amorphous silicon magnesium barium oxynitride (Mg/(Si+Mg+Ba) = 0.3, Ba/(Si+Mg+Ba) = 0.05, N/(N+O) = 0.7); ML-r2SCAN with HSE06's shift (remark: a learned potential made the glass; this method failed a lab check); estimated Tauc bandgap E_g: 4.58 eV
amorphous Nb55Ti45 oxide; ML-r2SCAN with HSE06's shift (remark: a learned potential made the glass; this method failed a lab check); estimated Tauc bandgap E_g: 4.08 eV
amorphous lanthanum zirconium hafnium oxynitride (Zr/(La+Zr+Hf) = 0.3, Hf/(La+Zr+Hf) = 0.15, N/(N+O) = 0.2); ML-r2SCAN with HSE06's shift (remark: a learned potential made the glass; this method failed a lab check); estimated Tauc bandgap E_g: 3.59 eV
a-B0.48Te0.22Si0.21Na0.09O1.625; ML-r2SCAN with HSE06's shift (remark: a learned potential made the glass; this method failed a lab check); estimated Tauc bandgap E_g: 4.31 eV
a-Si0.86Hf0.06P0.04Y0.04O2; ML-r2SCAN with HSE06's shift (remark: a learned potential made the glass; this method failed a lab check); estimated Tauc bandgap E_g: 6.77 eV
a-Te0.82Ge0.18O2; ML-r2SCAN with HSE06's shift (remark: a learned potential made the glass; this method failed a lab check); estimated Tauc bandgap E_g: 3.67 eV
a-Ga0.38Zn0.07Te0.55; ML-r2SCAN with HSE06's shift (remark: a learned potential made the glass; this method failed a lab check); estimated Tauc bandgap E_g: 1.10 eV
amorphous Ge18As20Se46Te16; ML-r2SCAN with HSE06's shift (remark: a learned potential made the glass; this method failed a lab check); estimated Tauc bandgap E_g: 1.25 eV
a-Nb0.34La0.33Ba0.33O1.675; ML-r2SCAN with HSE06's shift (remark: a learned potential made the glass; this method failed a lab check); estimated Tauc bandgap E_g: 4.76 eV
amorphous Si94Ba6 oxynitride with 22% N; ML-r2SCAN with HSE06's shift (remark: a learned potential made the glass; this method failed a lab check); estimated Tauc bandgap E_g: 5.58 eV
amorphous Si72Ba16Zr12 oxynitride with 22% N; ML-r2SCAN with HSE06's shift (remark: a learned potential made the glass; this method failed a lab check); estimated Tauc bandgap E_g: 4.50 eV
a-W0.13Te0.61S0.26; ML-r2SCAN with HSE06's shift (remark: a learned potential made the glass; this method failed a lab check); estimated Tauc bandgap E_g: 0.75 eV
a-Pb0.9Hf0.1O1.1; ML-r2SCAN with HSE06's shift (remark: a learned potential made the glass; this method failed a lab check); estimated Tauc bandgap E_g: 2.68 eV
a-Rb0.13Se0.75S0.12; ML-r2SCAN with HSE06's shift (remark: a learned potential made the glass; this method failed a lab check); estimated Tauc bandgap E_g: 1.56 eV
amorphous hafnium aluminum oxynitride (Al/(Hf+Al) = 0.48, N/(N+O) = 0.35); ML-r2SCAN with HSE06's shift (remark: a learned potential made the glass; this method failed a lab check); estimated Tauc bandgap E_g: 3.89 eV
a-Ge0.13As0.54Se0.33; ML-r2SCAN with HSE06's shift (remark: a learned potential made the glass; this method failed a lab check); estimated Tauc bandgap E_g: 1.15 eV
a-Al0.65Si0.27Hf0.08O1.675; ML-r2SCAN with HSE06's shift (remark: a learned potential made the glass; this method failed a lab check); estimated Tauc bandgap E_g: 6.12 eV
amorphous hafnium zirconium magnesium oxynitride (Zr/(Hf+Zr+Mg) = 0.34, Mg/(Hf+Zr+Mg) = 0.2, N/(N+O) = 0.28); ML-r2SCAN with HSE06's shift (remark: a learned potential made the glass; this method failed a lab check); estimated Tauc bandgap E_g: 3.62 eV
amorphous Ge38Ga23Se30Sn9; ML-r2SCAN with HSE06's shift (remark: a learned potential made the glass; this method failed a lab check); estimated Tauc bandgap E_g: 0.60 eV
a-Ta0.96Ti0.04O2.48; ML-r2SCAN with HSE06's shift (remark: a learned potential made the glass; this method failed a lab check); estimated Tauc bandgap E_g: 4.60 eV
a-In0.06Ge0.06Si0.16Te0.72; ML-r2SCAN with HSE06's shift (remark: a learned potential made the glass; this method failed a lab check); estimated Tauc bandgap E_g: 0.84 eV
amorphous Ge33As6Te53Se8; ML-r2SCAN with HSE06's shift (remark: a learned potential made the glass; this method failed a lab check); estimated Tauc bandgap E_g: 0.57 eV
a-Zr0.78Ti0.22O2; ML-r2SCAN with HSE06's shift (remark: a learned potential made the glass; this method failed a lab check); estimated Tauc bandgap E_g: 4.41 eV
a-W0.55Ta0.33Ge0.12O2.715; ML-r2SCAN with HSE06's shift (remark: a learned potential made the glass; this method failed a lab check); estimated Tauc bandgap E_g: 4.13 eV